Learned estimates of DFT results for materials that may not exist.

Within ML-r2SCAN meta-GGA, BiZnCoO5 (P-1) (at 300 K) is found to have a kL (no isotope scattering) of 5.3 W m-1 K-1.
Within ML-HSE06 + SOC, the junction between InAs and In₀.₁₈₇₅Al₀.₈₁₂₅As on InP(001) (remark: this method failed a lab check) is found to have a conduction band step from InAs to In₀.₁₈₇₅Al₀.₈₁₂₅As of 0.95 eV.
Within ML-r2SCAN meta-GGA, orthorhombic BiAuO₂ (P2₁2₁2₁, no. 19) is found to have an estimated VBM–CBM gap of 1.71 eV.
Mg3ZnAl8O16 (P63mc) (at 300 K) was studied in ML-r2SCAN meta-GGA, where its kL (no isotope scattering) equals 21.9 W m-1 K-1.
Na2ThP2 (P-3m1) was studied in ML-r2SCAN meta-GGA (remark: without LO-TO splitting), where its highest-frequency Γ mode without LO–TO splitting equals 282 cm-1.
orthorhombic La₁₀Y₅Si₂₀F₁₂ (Pmm2, no. 25) was studied in ML-r2SCAN meta-GGA, where its estimated VBM–CBM gap equals 0.00 eV.
Pd vacancy in Rb2Pd3Se4 (Fddd) was studied in ML-HSE06 hybrid DFT (remark: further charges may be stable), where its acceptor level (0/-) above Ev equals 0.85 eV.
Within ML-r²SCAN+rVV10, Te₁₅.₇Nb₁₂.₉Ta₂.₂O₆₉.₂ glass (remark: a learned potential made the glass) is found to have an elastic modulus (E) of 59 GPa.
monoclinic NaAgGeF₆ (P2₁/c, no. 14) was studied in ML-r2SCAN meta-GGA, where its estimated VBM–CBM gap equals 3.02 eV.
Within ML-r²SCAN with HSE06 band edges, a PtCoO₂/β-Ga₂O₃(100) Schottky contact (remark: this method failed a lab check) is found to have an Ec − EF at the interface of 2.24 eV.
Within ML-r2SCAN meta-GGA, Al3Cu on amorphous HfSiO4 (remark: a learned potential made the glass; this method failed a lab check) is found to have a Φm,eff of 3.90 eV.
The (0001) surface of Zr2AlC (P63/mmc) was studied in an ML model of the study of adsorption in HSE06 (starting from r²SCAN's structures), where its ΔE_ads(CO) at the HSE06 level equals -3.15 eV.